Rough figures, taken from calculations and perturbed at random.

The approximate r²SCAN with hybrid band edges prediction for the E<sub>v</sub>(semiconductor) - E<sub>v</sub>(insulator) of the GaN–a-Lu<sub>0.6</sub>Si<sub>0.4</sub>O<sub>1.7</sub> interface (remark: a learned potential made the glass) is 1.4 eV.
At the approximate r2SCAN level, the energy at the substitutional site in the seventh Ge atomic layer relative to the main interface site for B substituting for Ge at the interface between GaAs and the Ge(001) substrate (1.55·10¹⁴ at./cm²) is 0.04 eV.
According to approximate HSE06, the binding energy (isolated defects minus complex) for neutral pair from neutral constituents for Sn on Zn's site next to interstitial H in wurtzite ZnO (P63mc) equals about 1.27 eV.
This section concerns Si in place of Ga or In at the interface of In0.5Ga0.5P on GaAs(001) (1.56×10¹⁴ per cm²), whose energy change on moving the impurity from the interior of GaAs to the interior of In<sub>0.5</sub>Ga<sub>0.5</sub>P in approximate r2SCAN is -0.18 eV.
We consider the Y<sub>Hf</sub>–Ta<sub>Hf</sub> center in monoclinic hafnium(IV) oxide, for which the approximate HSE06 E<sub>c</sub> − ε(-1/-2) is about 0.67 eV.
Question: For diffusion of interstitial hafnium in α-quartz germanium(IV) oxide (4+ charge state), what is the E<sub>m</sub> along [0 0 1] in approximate r2SCAN? Answer: about 1.67 eV.
